Neural-network predictions for known or invented materials:

Task: estimate the ML-r2SCAN result for intermetallic LiPd [#141].
Answer: electrical resistivity at 300 K 6 uOhm cm

Task: estimate the ML-r2SCAN result for LaAu2 [P6/mmm].
Answer: electrical resistivity at 300 K 31 uOhm cm

Task: estimate the ML-PBEsol + spin-orbit coupling result for intermetallic Nb5Sn4 [#87].
Answer: electrical resistivity at 300 K 65 uOhm cm

Q: What does ML-r2SCAN give for CsC5 [C2/m]?
A: The electrical resistivity at 300 K is 13 uOhm cm.

Task: estimate the ML-PBEsol result for Ca6Au3N (calcium gold nitride) [#71].
Answer: electrical resistivity at 300 K 49 uOhm cm

Task: estimate the ML-r2SCAN result for HoV3C (holmium vanadium carbide) [#221].
Answer: electrical resistivity at 300 K 55 uOhm cm

Task: estimate the ML-r2SCAN result for Cu4Au2Te (copper gold telluride) [#82].
Answer: electrical resistivity at 300 K 23 uOhm cm

Q: What does ML-PBEsol + spin-orbit coupling give for Ba5Cd3As4Pt5 [#47]?
A: The electrical resistivity at 300 K is 54 uOhm cm.

Task: estimate the ML-r2SCAN result for Ru2Re3O12 (ruthenium rhenium oxide) [#35].
Answer: electrical resistivity at 300 K 25 uOhm cm

Q: What does ML-r2SCAN give for Dy4Bi3Te (dysprosium bismuth telluride) [#139]?
A: The electrical resistivity at 300 K is 25 uOhm cm.

Task: estimate the ML-r2SCAN result for PuNi4B [P6/mmm].
Answer: electrical resistivity at 300 K 37 uOhm cm

Task: estimate the ML-PBEsol + spin-orbit coupling result for La2Hf3Te2 (lanthanum hafnium telluride) [#139].
Answer: electrical resistivity at 300 K 61 uOhm cm

Task: estimate the ML-r2SCAN result for Y15Cr6S6N17 [#166].
Answer: electrical resistivity at 300 K 113 uOhm cm

Task: estimate the ML-r2SCAN result for Sc2PS [#166].
Answer: electrical resistivity at 300 K 15 uOhm cm

Task: estimate the ML-r2SCAN result for Ba4Cr6Ni3Pd3Rh18 [#6].
Answer: electrical resistivity at 300 K 74 uOhm cm

Q: What does ML-r2SCAN give for intermetallic Fe3Co [#67]?
A: The electrical resistivity at 300 K is 4.6 uOhm cm.

Task: estimate the ML-r2SCAN result for Al4B9 [R-3m].
Answer: electrical resistivity at 300 K 10 uOhm cm

Q: What does ML-r2SCAN give for Ca4InO5 (calcium indium oxide) [#87]?
A: The electrical resistivity at 300 K is 61 uOhm cm.

Q: What does ML-PBEsol give for intermetallic Mn3Rh [#115]?
A: The electrical resistivity at 300 K is 57 uOhm cm.

Task: estimate the ML-r2SCAN result for V3Sb7 (vanadium antimonide) [#229].
Answer: electrical resistivity at 300 K 153 uOhm cm

Q: What does ML-r2SCAN give for Co2ScGa [Fm-3m]?
A: The electrical resistivity at 300 K is 12 uOhm cm.

Q: What does ML-PBEsol give for intermetallic RhPd8 [#139]?
A: The electrical resistivity at 300 K is 7 uOhm cm.

Task: estimate the ML-r2SCAN result for intermetallic AgIr3 [#71].
Answer: electrical resistivity at 300 K 11 uOhm cm

Q: What does ML-r2SCAN give for Y3Si5 (yttrium silicide) [#43]?
A: The electrical resistivity at 300 K is 77 uOhm cm.